Approximate values from a learned model for possibly hypothetical materials (not simulated directly).

We ran ML-r2SCAN on YPd$_{6}$Cu$_{6}$ (P6$_{3}$/mmc) and found that its shear modulus is 52 GPa.
We ran ML-HSE06 on a F$_\text{O}$ center in Sr$_{4}$Nb$_{2}$O$_{9}$ (Pm) (remark: further charges may be stable) and found that its transition level above valence band (+1/0) is 4.06 eV.